Neural-network predictions for known or invented materials (not simulated directly)

compound, method, remark, work of separation [J/m²]
"Pm-3m TmAu(100) on Pm-3m TbZn(100), fit 2", ML-r2SCAN+rVV10, this method failed a lab check, 2.83
cubic K2SnCl6(100)/cubic GeTe(110), ML-r2SCAN+rVV10, this method failed a lab check, 0.18